According to ML-r2SCAN+rVV10, ML PtSe2 supported on Al(111) has an unrelaxed work of separation W_sep of 0.68 J m⁻².

At the ML-r2SCAN+rVV10 level, ML GaSe supported on AuIn2(111) shows an unrelaxed work of separation W_sep of 0.30 J m⁻².